| Formula | Symmetry | Method | ρλ along the worst axis [×10⁻¹⁶ Ω m²] |
|---|---|---|---|
| Rb3Fe2S8 | P-3m1, #164 | ML-r2SCAN meta-GGA | 372 |